Estimated by a model fitted to DFT

| crystal | functional | remark | W_sep [J/m²] |
|---|---|---|---|
| hexagonal Co(0001)/cubic Cs(100) interface | estimated r2SCAN+rVV10 | - | 1.06 |
| cubic Au(111)/hexagonal Pd2Ge(10-10) interface | estimated r2SCAN+rVV10 | - | 2.34 |
| cubic LaZn(100)/orthorhombic CaTiO3(010) interface | estimated r2SCAN+rVV10 | this method failed a lab check: work of separation | 2.97 |
| Os(0001)–rutile-structured RuO2(110) interface | estimated r2SCAN+rVV10 | this method has passed no lab check, and failed one on pairs that react | 2.5 |
| hexagonal ThNi2(0001)/hexagonal YbSi2(11-20) interface | estimated r2SCAN+rVV10 | - | 3.66 |
| La(001)–Sr-ended orthorhombic perovskite-structured SrHfO3(010) interface | estimated r2SCAN+rVV10 | this method failed a lab check: a work of adhesion's change between two substrates | 1.2 |
| rhombohedral SrNiF6(11-20)/orthorhombic TcP3(100) interface | estimated r2SCAN+rVV10 | - | 1.59 |
| cubic Pd(100)/rhombohedral Ca2PI(10-14) interface | estimated r2SCAN+rVV10 | this method failed a lab check: work of separation | 1.99 |
| Li(110)–Re-ended rhenium diboride-structured ReB2(0001) interface | estimated r2SCAN+rVV10 | this method has passed no lab check, and failed one on pairs that react | 2.29 |
| rhombohedral As(0001)/tetragonal MoSi2(001) interface | estimated r2SCAN+rVV10 | - | 0.97 |
| Cmcm HfTe5(021) on Pmmn Ag3Sn(100) | estimated r2SCAN+rVV10 | - | 0.66 |
| tetragonal Pa(101)/cubic SrO(100) interface | estimated r2SCAN+rVV10 | this method failed a lab check: work of separation | 1.96 |
| cubic CuAu3(110)/orthorhombic PtSi(011) interface | estimated r2SCAN+rVV10 | - | 2.49 |
| rhombohedral CaPtF6(01-12)/trigonal Ba5Ta4O15(0001) interface | estimated r2SCAN+rVV10 | - | 0.47 |
| R-3m Bi4Se3(0001) on I-42m Cu2ZnGeS4(110) | estimated r2SCAN+rVV10 | this method failed a lab check: work of separation | 0.37 |
| cubic CuI(100)/rhombohedral LaCuO2(01-12) interface | estimated r2SCAN+rVV10 | - | 0.61 |